{"compound": "BeNbCrTe4", "space_group": "P-3", "method": "ML-r2SCAN+rVV10", "energy advantage of parallel spin alignment over the best alternative arrangement [meV per magnetic atom]": -2}
{"compound": "tetragonal SrHfV2O8", "space_group": "#119", "system": "300 K", "method": "ML-r2SCAN", "median group velocity v_g of the heat carriers [km s⁻¹]": 2.95}